Rough figures, taken from calculations and perturbed at random.

This section concerns In (101)/B-terminated aluminium diboride-structured VB2 (0001), whose W_sep in approximate r2SCAN+rVV10 is about 2.2 J/m².
The approximate r²SCAN prediction for the energy of segregation to the interface from within In0.5Ga0.5As of the In0.5Al0.5As/In0.5Ga0.5As(001) heterojunction with an interfacial Te_As defect (1.44×10¹⁴/cm²) is 0.1 eV.
For the W (100)–ML InSe interface (remark: the sheet didn't stay whole; this method failed a lab check: a barrier's change between two contacts, against spectra), we find the approximate r2SCAN+rVV10 with HSE06 band edges Ec − EF at the interface to be 0.77 eV.
Approximate HSE | a pair made of a fluorine-for-oxygen substitution and a missing oxygen atom (FO–VO) in HfO2 (Pca21, #29) | (3+/2+) CTL below the CBM | 3.1 eV
If approximate r2SCAN+rVV10 with HSE06 band edges is used for tetragonal Ba3In2O6 (001) covered by cubic GaAs (100), the resulting ΔEv (GaAs relative to Ba3In2O6) is 1.94 eV.
Estimated grain boundary segregation energy per defect for a Σ11(113) grain boundary in Ir with Si for its tight atom (approximate r2SCAN (Ansatz, relaxing)): -0.33 eV.
According to approximate r2SCAN+rVV10, the Wad (unrelaxed) for the Ag (110)–ML PdS2 interface equals about 1.1 J/m².
Estimated acceptor ionization energy (0/−) for Al on Sc's site next to Al on Sc's site in cubic Sc2O3 (Ia-3) (approximate r²SCAN): about 4.84 eV.
Note that the approximate r²SCAN segregation energy relative to bulk silicon for H_i at the Si0.5Ge0.5/Si(001) heterointerface (0.84×10¹⁴/cm²) (remark: the alloy is an ordered stand-in) is about 0.0 eV.
